Machine-learning estimates, not calculations

1. Bi4Se3(0001) on top of CaHBr(001): ML-r²SCAN+rVV10 (remark: this method failed a lab check: work of separation) work per unit area to separate the interface into two free surfaces 0.24 J/m^2
2. Fddd TiGe2(111) on Pnma TiSi(210): ML-r²SCAN+rVV10 work per unit area to separate the interface into two free surfaces 2.49 J/m^2
3. Pm-3m BaMoO3(110) on P4/nmm SrHBr(001): ML-r²SCAN+rVV10 (remark: this method failed a lab check: work of separation) work per unit area to separate the interface into two free surfaces 0.79 J/m^2
4. SrHg(111) on top of TaIr3(111): ML-r²SCAN+rVV10 work per unit area to separate the interface into two free surfaces 2.6 J/m^2